Surrogate-model predictions

Q: What does ML-HSE06 give for B on In's site next to Ga on P's site in ZB InP (remark: shallow levels aren't counted)?
A: The 0/-1 level, VBM-referenced is 0.92 eV.